# Properties predicted by machine learning for materials that may not exist (not calculations)

According to ML-r²SCAN, ordered Cd0.8Mg0.2F2 (I4/m) has a mean longitudinal polar phonon of 46.6 meV.
According to ML-r²SCAN, Hf3SnO8 (P2) has a mean longitudinal polar phonon of 75.6 meV.
According to ML-r²SCAN, SmGaO3 (P-1) has a mean longitudinal polar phonon of 60.1 meV.
According to ML-r²SCAN, Sr3ZnAl4O10 (Pca21) has a mean longitudinal polar phonon of 51.6 meV.
According to ML-r2SCAN+rVV10 and r2SCAN, CaMg2P2 (P-3m1) has a mean longitudinal polar phonon of 43.1 meV.
At the ML-r²SCAN level, Ba5Tm8Mg4O21 (I4/m) shows a mean longitudinal polar phonon of 59.4 meV.
According to ML-r²SCAN, KIO3 (potassium iodate) (R3c) has a mean longitudinal polar phonon of 33.2 meV.
According to ML-r²SCAN, ordered K0.5Na0.5TeF5 (Cmc21) has a mean longitudinal polar phonon of 38.4 meV.
At the ML-r2SCAN+rVV10 and r2SCAN level, K6OBr4 (R-3c) shows a mean longitudinal polar phonon of 23.6 meV.
According to ML-r2SCAN+rVV10 and r2SCAN, Hf3Ni3As4 (I-43d) has a mean longitudinal polar phonon of 25.9 meV.
According to ML-r²SCAN, HoNb6InO18 (P41212) has a mean longitudinal polar phonon of 74.8 meV.
According to ML-r²SCAN, BaB2Se4 (Cc) has a mean longitudinal polar phonon of 13.8 meV.
At the ML-r2SCAN+rVV10 and r2SCAN level, HgInGaTe4 (I-4) shows a mean longitudinal polar phonon of 16.1 meV.
At the ML-r²SCAN level, AsPO4 (P21/m) shows a mean longitudinal polar phonon of 67.9 meV.
According to ML-r²SCAN, RuGa2 (Pnnm) has a mean longitudinal polar phonon of 28.9 meV.
According to ML-r²SCAN, BiNiIO6 (P-31c) has a mean longitudinal polar phonon of 47.9 meV.
According to ML-r²SCAN, NaZn2F5 (Cmcm) has a mean longitudinal polar phonon of 45.1 meV.
At the ML-r2SCAN+rVV10 and r2SCAN level, MgBi2Te4 (R-3m) shows a mean longitudinal polar phonon of 16.9 meV.
At the ML-r2SCAN+rVV10 and r2SCAN level, Sr4PdSe3 (P-6m2) shows a mean longitudinal polar phonon of 20.5 meV.
At the ML-r2SCAN+rVV10 and r2SCAN level, Fr2SeCl6 (Fm-3m) shows a mean longitudinal polar phonon of 23.1 meV.
At the ML-r²SCAN level, AgGa(SO4)2 (C2/m) shows a mean longitudinal polar phonon of 44.5 meV.
According to ML-r²SCAN, NiMg3(CO3)4 (R32) has a mean longitudinal polar phonon of 71.4 meV.
At the ML-r²SCAN level, InSnF5 (Pbcm) shows a mean longitudinal polar phonon of 36.8 meV.
At the ML-r²SCAN level, InIr(BO3)2 (R-3) shows a mean longitudinal polar phonon of 67.9 meV.
At the ML-r²SCAN level, CuBa3RuO6 (P3m1) shows a mean longitudinal polar phonon of 43.9 meV.
At the ML-r²SCAN level, Cd3BN3 (P63/m) shows a mean longitudinal polar phonon of 50.2 meV.
According to ML-r2SCAN+rVV10 and r2SCAN, Ga4SnSb2S (I-42m) has a mean longitudinal polar phonon of 28.0 meV.
According to ML-r2SCAN+rVV10 and r2SCAN, ordered ZnGe0.5Si0.5As2 (I-4) has a mean longitudinal polar phonon of 33.2 meV.
At the ML-r²SCAN level, RbH3P2O6 (P-1) shows a mean longitudinal polar phonon of 57.9 meV.
According to ML-r2SCAN+rVV10 and r2SCAN, SnH5C2PO3 (Cc) has a mean longitudinal polar phonon of 39.8 meV.
At the ML-r²SCAN level, H22C20N3O9 (R-3c) shows a mean longitudinal polar phonon of 51.4 meV.
At the ML-r²SCAN level, Li2Si10H10 (P6422) shows a mean longitudinal polar phonon of 39.6 meV.